formula; symmetry; method; refractive index at long wavelengths
K4Rb2TiGe4O13; P4nc; ML-r2SCAN shifted to the HSE06 gap; 1.7
NbSr2N3; #15; ML-r2SCAN shifted to the HSE06 gap; 2.4
USc6O12; #148; ML-r2SCAN shifted to the HSE06 gap; 2.0
Pd3Mn2S8; #55; ML-r2SCAN shifted to the HSE06 gap; 3.8
MnCdBaTe3; #63; ML-r2SCAN+rVV10 shifted to the HSE06 gap; 2.7
NdLiGeSeS3; #8; ML-r2SCAN shifted to the HSE06 gap; 2.4
ZnNi2F6; #58; ML-r2SCAN shifted to the HSE06 gap; 1.52
TlNiO5P; #33; ML-r2SCAN shifted to the HSE06 gap; 2.0
Na2BaSiH8; #225; ML-r2SCAN shifted to the HSE06 gap; 1.8
ZnAg14Ge7O15; C2/c; ML-r2SCAN shifted to the HSE06 gap; 2.4
PaKCs2F8; #119; ML-r2SCAN shifted to the HSE06 gap; 1.49
NaH3Se3O; #14; ML-r2SCAN+rVV10 shifted to the HSE06 gap; 2.2